Compound & Space group & Method & Resistivity ρ at 300 K [μΩ-cm] \\
\hline
Cu$_4$LaBa & F$\bar{4}$3m & ML-r2SCAN & 45.9 \\
Al$_4$AuCu & P4/mmm & ML-PBEsol + spin-orbit coupling & 6.6 \\
antiperovskite InCo$_3$N & - & ML-r2SCAN & 27.9 \\
RbCu$_6$S & Cmcm & ML-r2SCAN & 16.5 \\
Zr2NbSb12N16 & C2/c & ML-r2SCAN & 112 \\
IrRh$_5$Sc$_2$B$_2$ & P4/mbm & ML-r2SCAN & 41.8 \\
Sc$_{16}$Ba$_8$Te$_7$S & Cm & ML-r2SCAN & 189 \\
V3Mo3W6C4N8 & Amm2 & ML-r2SCAN & 18.4 \\
AuRu$_3$Sc$_4$ & P4/mmm & ML-r2SCAN & 7.5 \\
Ba$_2$Te$_3$ & I4$_1$/amd & ML-PBEsol & 54 \\
Ti5Nb15Zn4Pt16 & P63mc & ML-r2SCAN & 128 \\
Ni$_2$Fe & I4/mmm & ML-PBEsol & 2.13 \\
Mg2N3 & I-43d & ML-r2SCAN & 72 \\
PdCa$_3$ & Pnma & ML-r2SCAN & 25.2 \\
Hf4ZrTiB12 & P-4m2 & ML-PBEsol & 6.6 \\
Al$_3$W & C2 & ML-r2SCAN & 45.2 \\